These calculated values have been blurred a little, so none is exact

* HfZrO4 (Pc), Y on the Hf site, an ordered alloy: approximate HSE06 0/-1 level relative to the VBM 0.28 eV
* monoclinic HfO2, C_O-Nb_Hf pair: approximate HSE06 thermodynamic charge transition level (+4/+3) from the valence band 2.97 eV
* diamond cubic Si (Fd-3m), interstitial Ni paired with the S-on-Si substitution at nearest-neighbour distance: approximate HSE06 (remark: S_Si–Ni_i(-1) has rearranged away from the named sites) transition level above valence band (0/-1) 0.38 eV
* 4H-SiC (P63mc), complex of a vacant silicon site and interstitial fluorine: approximate HSE06 (remark: v_Si–F_i(+1) can rearrange into a lower defect; v_Si–F_i can rearrange into a lower defect) location of ε(+1/0) above the valence band edge 0.94 eV